Estimated by a model fitted to DFT

Within estimated DFT-HSE06, C on Zr's site next to interstitial Li in monoclinic ZrO2 (P21/c) is found to have a binding energy ((C_Zr–Li_i)^+4 from C_Zr^+3 + Li_i^+1, > 0 is attractive) of 0.62 eV.

The complex formed by sodium at the zirconium position and tantalum at the zirconium position (Na_Zr–Ta_Zr) in HfZrO4 (Pc, No. 7) (ordered mixed crystal) was studied in ML-predicted DFT-HSE06, where its binding energy (neutral defects, > 0 is attractive) equals 4.15 eV.